Machine-learning estimates, not calculations

tetragonal WB (001)/zircon-type HfSiO4 (110) was studied in surrogate r2SCAN+rVV10 (remark: this method failed a lab check: work of separation), where its separation work equals 0.96 J m-2.
rock-salt InTe (100)/cubic ScPt3 (100) was studied in surrogate r2SCAN+rVV10, where its separation work equals 2.09 J m-2.
Within surrogate r2SCAN+rVV10, bcc Li (111)/β-ThCl4 (101) (remark: this method failed a lab check: work of separation) is found to have a separation work of 0.69 J m-2.
L12 HfIr3 (110)/cubic Tl2PtCl6 (110) was studied in surrogate r2SCAN+rVV10 (remark: this method failed a lab check: work of separation), where its separation work equals 1.87 J m-2.
Within surrogate r2SCAN+rVV10, hexagonal GaN (0001)B/rhombohedral Bi2Se3 (0001) is found to have a separation work of 0.57 J m-2.
the Fe (110)/TiB (101) interface was studied in surrogate r2SCAN+rVV10 (remark: this method has passed no lab check, and failed one on pairs that react), where its ideal work of separation (W_sep) equals 4.44 J m-2.
Within surrogate r2SCAN+rVV10, hexagonal Ti2InN (0001)/rhombohedral RbErO2 (0001) (remark: this method failed a lab check: work of separation) is found to have a separation work of 0.43 J m-2.
P63/mmc Ti2AlC(0001) on P63/mcm Zr5Si3(0001) was studied in surrogate r2SCAN+rVV10, where its separation work equals 4.07 J m-2.
Within surrogate r2SCAN+rVV10, C15 YPt2 (111)/monoclinic NbSb2 (10-1) is found to have a separation work of 2.43 J m-2.
Within surrogate r2SCAN+rVV10, rhombohedral Ba2PCl (0001)/monoclinic Te2O5 (100) is found to have a separation work of 1.18 J m-2.
Within surrogate r2SCAN+rVV10, AlB2-type YSi2 (10-11)/cubic LaRu2 (110) is found to have a separation work of 3.52 J m-2.
Within surrogate r2SCAN+rVV10, cementite-type Cr3C (011)/fluorite-type NiSi2 (110) is found to have a separation work of 4.1 J m-2.
Within surrogate r2SCAN+rVV10, Fm-3m Ag(111) on Im-3m Na(100) is found to have a separation work of 1.03 J m-2.
Within surrogate r2SCAN+rVV10, AlB2-type YbSi2 (11-20)/C40 NbGe2 (10-11) is found to have a separation work of 2.13 J m-2.
R-3c Ni3C(10-14) on Pmmn RuB2(001) was studied in surrogate r2SCAN+rVV10, where its separation work equals 4.71 J m-2.
Within surrogate r2SCAN+rVV10, orthorhombic Cu2SnTe3 (101)/hexagonal CuS (0001) is found to have a separation work of 0.8 J m-2.
cubic InAs (110)/orthorhombic SrZnO2 (001) was studied in surrogate r2SCAN+rVV10, where its separation work equals 1.29 J m-2.
Within surrogate r2SCAN+rVV10, cubic Si (111)/orthorhombic CsS (010) is found to have a separation work of 0.81 J m-2.
Within surrogate r2SCAN+rVV10, C15 YPt2 (100)/cubic TiN (100) is found to have a separation work of 1.89 J m-2.
L12 VIr3 (110)/perovskite SrBiO3 (10-1) was studied in surrogate r2SCAN+rVV10 (remark: this method failed a lab check: work of separation), where its separation work equals 3.39 J m-2.
cubic ScAl3 (110)/fcc Ag (100) was studied in surrogate r2SCAN+rVV10, where its separation work equals 2.28 J m-2.
Within surrogate r2SCAN+rVV10, tetragonal BiOF (001)/cubic BaSe (100) is found to have a separation work of 0.45 J m-2.
Fm-3m Ca(110) on P-3m1 ZrTe2(0001) was studied in surrogate r2SCAN+rVV10, where its separation work equals 1.41 J m-2.
hexagonal Hf (0001)/triclinic Nb2Se9 (010) was studied in surrogate r2SCAN+rVV10 (remark: this method failed a lab check: work of separation), where its separation work equals 3.3 J m-2.